Estimated by a model fitted to DFT

| Crystal | Symmetry | Case | Method | Remark | Result |
|---|---|---|---|---|---|
| zinc-blende SiGe | F-43m | Pd on Si's site next to vanadium (V, which isn't a vacancy) on Si's site, an ordered alloy | ML-HSE | shallow levels aren't counted | E_CBM - E(−/2−) 0.16 eV |
| monoclinic Ga2O3 | - | N-Ge pair (N_i–Ge_Ga) | estimated HSE | shallow levels aren't counted | donor ionization energy (+/0) 1.93 eV |
| cubic Sc2O3 | Ia-3 | F on O's site next to Lu on Sc's site | estimated HSE | shallow levels aren't counted | donor ionization energy (+/0) 0.51 eV |
| HfZrO4 | Pc | O-Mg pair (O_Zr–Mg_Hf), chemically ordered alloy | estimated HSE | shallow levels aren't counted | E_CBM - E(6−/7−) 0.04 eV |
| ZnSe | - | Fe-Ti pair (Fe_i–Ti_Zn) | ML-predicted HSE | shallow levels aren't counted | E_CBM - E(3+/2+) 2.07 eV |
| 4H-SiC | P63mc | C-Sb pair (C_i–Sb_C) | ML-HSE | shallow levels aren't counted | E_CBM - E(0/−) 0.83 eV |
| monoclinic HfO2 | P21/c | vacancy-O pair (V_Hf–O_Hf) | ML-predicted HSE | shallow levels aren't counted | E_CBM - E(4−/5−) 1.58 eV |
| AlN | - | Li-Ga pair (Li_i–Ga_N) | estimated HSE | shallow levels aren't counted | E_CBM - E(0/−) 1.74 eV |